| compound | method | remark | conduction band lineup (Si0.5Ge0.5 measured from MgS0.5625Se0.4375) [eV] |
|---|---|---|---|
| MgS0.5625Se0.4375/Si0.5Ge0.5 on a (001) GaAs substrate | ML-HSE06+SOC | this method failed a lab check | -0.5 |